Estimates for ideal, clean interfaces

P-6m2 MoP(0001) on I4/mcm Ta2Ni(110); ML-estimated r2SCAN+rVV10; work of separation 5.7 J/m²
cubic AuZn (110) on top of hexagonal MoS2 (0001); ML-estimated r2SCAN+rVV10 (remark: this method failed a lab check: work of separation); work of separation 0.5 J/m²
hexagonal TiB2 (10-12) on top of rhombohedral Bi2Se3 (0001); ML-estimated r2SCAN+rVV10 (remark: this method failed a lab check: work of separation); work of separation 1.9 J/m²
CrB-type TaB (010) on top of orthorhombic Mo2C (010); ML-estimated r2SCAN+rVV10; work of separation 5.3 J/m²
Fm-3m Pd(100) on P63/mmc ScTe(10-11); ML-estimated r2SCAN+rVV10; work of separation 3.8 J/m²
Pnma SrSnO3(010) on R-3m Sr3V2O8(01-12); ML-estimated r2SCAN+rVV10; work of separation 1.2 J/m²
Pm-3n V3Sb(100) on I41/amd WB(001); ML-estimated r2SCAN+rVV10; work of separation 4.1 J/m²
P6/mmm VB2(10-12) on I-4 Cu2ZnGeTe4(001); ML-estimated r2SCAN+rVV10 (remark: this method failed a lab check: work of separation); work of separation 2.3 J/m²
D019 Ti3Al (0001) on top of cubic PtAl (110); ML-estimated r2SCAN+rVV10; work of separation 4.2 J/m²
Fm-3m NiSi2(111) on P63/mmc Mg(10-10); ML-estimated r2SCAN+rVV10; work of separation 1.8 J/m²
Zn (0001)/K-terminated KMgF3 (001) (cubic perovskite type) interface; ML-estimated r2SCAN+rVV10 (remark: this method failed a lab check: a work of adhesion's change between two substrates); work of separation 0.2 J/m²
tetragonal TaAs (001) on top of orthorhombic Sr2PdO3 (001); ML-estimated r2SCAN+rVV10 (remark: this method failed a lab check: work of separation); work of separation 2.2 J/m²
CaCu5-type ThIr5 (10-10) on top of orthorhombic Pt2Ge3 (001); ML-estimated r2SCAN+rVV10; work of separation 3.2 J/m²
cubic LaPb3 (110) on top of rhombohedral KLuS2 (10-14); ML-estimated r2SCAN+rVV10 (remark: this method failed a lab check: work of separation); work of separation 0.6 J/m²
Cmcm Zr3AlN(021) on P63/mmc Re(10-10); ML-estimated r2SCAN+rVV10; work of separation 4.6 J/m²
L12 ScRh3 (111) on top of palmierite-type Ba3P2O8 (0001); ML-estimated r2SCAN+rVV10 (remark: this method failed a lab check: work of separation); work of separation 0.9 J/m²